Estimates, from a fitted model

# ML-estimated E_g^dir [electron volts]; ML-estimated band gap [eV]
Fe$_{2}$PdBr$_{8}$: 1.45 1.71
VIO: 1.50 1.71
Ba$_{2}$PI: 1.98 1.89
Ag$_{3}$Nd$_{5}$O$_{9}$: 3.60 3.02
AgBiO$_{2}$: 2.57 2.15
aluminium monoselenide: 3.05 2.32
La$_{1.17}$Bi$_{0.83}$S$_{3}$: 1.61 1.17
Hf0.1474Sn0.835O: 2.34 1.87
ZnErNaSe$_{3}$: 2.86 2.49
cubic Cs$_{2}$AgBiBr$_{5.7}$I$_{0.3}$ [Fm$\bar{3}$m]: 2.49 2.18
Cs$_{2}$PdN$_{2}$: 1.74 1.29
LaY$_{3}$S$_{6}$: 2.18 2.36
Ba$_{2}$Ho$_{3}$Al$_{4}$Ga$_{3}$Se$_{17}$: 2.59 2.52
Cu$_{3}$TbS$_{3}$: 1.89 1.64
Cd$_{0.93}$Zn$_{0.07}$O: 2.12 2.58
orthorhombic ordered NaSn$_{0.5}$Ge$_{0.5}$ [Pna2$_{1}$]: 0.77 0.77
Cs$_{2}$AgBiI$_{0.8}$Br$_{5.2}$: 2.51 2.23
Co(SnP)3: 0.65 0.48
monoclinic Co(GeP)$_{3}$ [P2$_{1}$]: 1.06 0.91
KYTe4: 1.33 0.95
Zn$_{2}$Os$_{2}$O$_{7}$: 0.26 0.17
Al1.43In0.57O3: 5.71 5.25
Ge$_{2}$SO: 2.15 1.86
Ca$_{0.94}$Ba$_{0.06}$Cu$_{2}$O$_{2}$: 2.96 3.32